A machine-learned model estimated all of the following values to approximate the stated functional; they are not calculations or measurements. Some random noise has been added.

Next is rhodium (111) on lithium gallate (010) (β-NaFeO2 structure) with fluorine at an areal density of 2.5 nm^-2 trapped beneath the film (remark: this method failed a lab check: a work of adhesion's change between two substrates), where ML-r2SCAN+rVV10 puts the work of separation (relaxed, with the impurity staying on whichever surface gives the lower energy) at about 1.58 J m-2.
The work of adhesion (energy per area to part the interface into relaxed surfaces, leaving the impurity where the energy is lower) for a layer of antimony (0001) on a substrate of potassium magnesium fluoride (110) (cubic perovskite structure) with 3.8 oxygen atoms per square nanometre sandwiched between them (remark: not checked against measurements), according to ML-r2SCAN, is about 0.5 J m-2.
Here the relaxed film-substrate work of separation for an interface holding an amount of aluminum equivalent to 0.86 ML between tin (100) and Co-terminated cobalt monosilicide (111) (FeSi structure) (remark: this method has passed no lab check, and failed one on pairs that react) is given by ML-r2SCAN+rVV10 as about 1.37 J m-2.
For the palladium (001)-on-TaN-terminated tantalum nitride (10-11) (tungsten carbide structure) interface carrying aluminum impurities at 5.6e14 cm⁻² (remark: this method has passed no lab check, and failed one on pairs that react), we find the ML-r2SCAN+rVV10 separation energy per unit area (after relaxation, impurity kept on the side that minimizes the energy) to be about 3.4 J m-2.
Question: For platinum (111) in contact with zirconia (001) (tetragonal zirconia structure) across an interface containing 10.3 atoms/nm² of hydrogen (remark: not checked against measurements), what is the relaxed adhesion energy (work per area to split the interface, minimized over which surface keeps the impurity) in ML-r2SCAN? Answer: about 0.3 J m-2.
Checked the ML-r2SCAN work of separation (relaxed separated slabs minus the joined interface, per unit area, with the impurity on its preferred side) for indium (101)/B-terminated dimolybdenum boride (001) (CuAl2 structure) with chromium impurities at 7.6e14 cm⁻² between film and substrate (remark: not checked against measurements) and got 2.7 J m-2.
In the ML-r2SCAN description of the antimony (0001)-on-ditantalum silicide (101) (CuAl2 structure) interface carrying hydrogen at 0.50 monolayer coverage (remark: not checked against measurements), the work of adhesion (energy per area to part the interface into relaxed surfaces, leaving the impurity where the energy is lower) is about 1.3 J m-2.
The short answer is that the ML-r2SCAN relaxed work of adhesion for copper (001) on tantalum nitride (001) (rock salt structure) with 10.4 atoms/nm² of carbon trapped beneath the film (remark: not checked against measurements) is 2.2 J m-2.
The relaxed work of separation for palladium (001)/BaO-terminated barium titanate (001) (cubic perovskite structure) with 6.3 titanium atoms per square nanometre between film and substrate (remark: this method failed a lab check: a work of adhesion's change between two substrates), according to ML-r2SCAN+rVV10, is 1.5 J m-2.
